Neural-network predictions (not simulated directly):

Compound & Symmetry & Method & Estimated bandgap energy [eV] \\
\hline
tetragonal MoNb$_{14}$Si & P4/mmm, no. 123 & ML-DFT (r2SCAN) & 0.00 \\